Estimates for ideal, clean interfaces

Mg3Sb2(0001) deposited on Rb2O(111) / ML-predicted r²SCAN+rVV10 / work of separation W_sep: 1.23 J/m^2
Pm-3m HoHg(110) on P-31c Ti6O(10-10) / ML-predicted r²SCAN+rVV10 / work of separation W_sep: 2.89 J/m^2
HfW2(100) deposited on AgAlO2(10-10) / ML-predicted r²SCAN+rVV10 (remark: this method failed a lab check: work of separation) / work of separation W_sep: 2.56 J/m^2
Ti3Al(10-10) deposited on Nb6C5(11-1) / ML-predicted r²SCAN+rVV10 / work of separation W_sep: 4.26 J/m^2
Sm(0001) deposited on MgAu(100) / ML-predicted r²SCAN+rVV10 / work of separation W_sep: 2.78 J/m^2
Pd(110) deposited on LaCuOSe(102) / ML-predicted r²SCAN+rVV10 (remark: this method failed a lab check: work of separation) / work of separation W_sep: 1.93 J/m^2
cubic ZrO2(111) deposited on InSiTe3(0001) / ML-predicted r²SCAN+rVV10 / work of separation W_sep: 0.31 J/m^2
Ti4O5(100) deposited on Dy(10-10) / ML-predicted r²SCAN+rVV10 / work of separation W_sep: 2.79 J/m^2
TaN(10-10) (P-6m2) deposited on ScAlN2(010) [wurtzite (10-10)] / ML-predicted r²SCAN+rVV10 (remark: this method failed a lab check: work of separation) / work of separation W_sep: 2.42 J/m^2
SrF2(111) deposited on SnSe(010) (Cmcm) / ML-predicted r²SCAN+rVV10 / work of separation W_sep: 0.28 J/m^2
Ta5N6(0001) deposited on TaNi2(001) / ML-predicted r²SCAN+rVV10 / work of separation W_sep: 2.85 J/m^2
InP(110) deposited on NaInSe2(11-20) / ML-predicted r²SCAN+rVV10 / work of separation W_sep: 0.95 J/m^2
α-W(110) deposited on LuRh2(111) / ML-predicted r²SCAN+rVV10 / work of separation W_sep: 5.33 J/m^2
ScTe(10-11) deposited on V(100) / ML-predicted r²SCAN+rVV10 / work of separation W_sep: 2.69 J/m^2
P-3m1 Co2AlSi2(0001) on Fm-3m Al(111) / ML-predicted r²SCAN+rVV10 / work of separation W_sep: 2.14 J/m^2
Bi4Se3(0001) deposited on Cu3Sn(021) / ML-predicted r²SCAN+rVV10 / work of separation W_sep: 0.75 J/m^2
TiGa3(112) deposited on VRh3(100) / ML-predicted r²SCAN+rVV10 / work of separation W_sep: 4.61 J/m^2
Pm-3m ThRh3(111) on Pm-3m TbHg(110) / ML-predicted r²SCAN+rVV10 / work of separation W_sep: 3.11 J/m^2
Au(100) deposited on Ti5Te4(100) / ML-predicted r²SCAN+rVV10 / work of separation W_sep: 1.22 J/m^2
hexagonal La(0001) deposited on NbP(103) / ML-predicted r²SCAN+rVV10 / work of separation W_sep: 2.92 J/m^2
YPd3(110) deposited on SiO2(001) (I-42d) / ML-predicted r²SCAN+rVV10 (remark: this method failed a lab check: work of separation) / work of separation W_sep: 2.22 J/m^2
ZrSi(001) deposited on Nb2C(100) / ML-predicted r²SCAN+rVV10 / work of separation W_sep: 3.95 J/m^2
Zr(10-11) deposited on LaSe(100) / ML-predicted r²SCAN+rVV10 / work of separation W_sep: 1.77 J/m^2
Hf5Ge3(10-10) deposited on ScAs(100) / ML-predicted r²SCAN+rVV10 / work of separation W_sep: 2.39 J/m^2